Surrogate-model predictions

crystal & symmetry & case & theory & remark & result \\
\hline
hexagonal GaN & - & nearest-neighbor pair of interstitial N and substitutional Li on the Ga sublattice & ML-estimated HSE06 & shallow levels aren't counted & 0/-1 level relative to the VBM 1.58 eV \\
monoclinic HfO2 & - & In at a site normally held by Hf adjacent to a single Si atom replacing O & surrogate HSE06 & shallow levels aren't counted & location of ε(+1/-1) above the valence band edge 3.21 eV \\
monoclinic ZrO2 & P21/c & Ba_Zr-Hf_Zr pair & estimated HSE06 & shallow levels aren't counted & position of the +2/+1 level above the VBM 0.28 eV \\
θ-Al2O3 & - & complex of nitrogen in place of one oxygen atom and sodium substituting for aluminum & ML-estimated HSE06 & shallow levels aren't counted & transition level above valence band (+3/+2) 0.82 eV \\
4H-SiC & - & one Pt atom in place of a host Si atom as a nearest neighbour of the F_i defect & ML-predicted HSE06 & shallow levels aren't counted & thermodynamic +1/0 level above the valence band 0.92 eV \\
α-quartz SiO2 & - & substitutional C on the Si site as a nearest neighbour of Ag occupying one Si site & surrogate HSE06 & shallow levels aren't counted & +1/0 ionization level above the VBM 0.96 eV \\
silicon & - & Sc occupying one Si site paired with one Cr atom in place of a host Si atom at nearest-neighbour distance & ML-predicted HSE06 & shallow levels aren't counted & energy of the 0/-1 transition above the valence band top 1.08 eV \\
HfZrO4 & Pc & Fe on Hf's site next to W on Hf's site, an ordered alloy & surrogate HSE06 & shallow levels aren't counted & transition level above valence band (-4/-5) 5.26 eV \\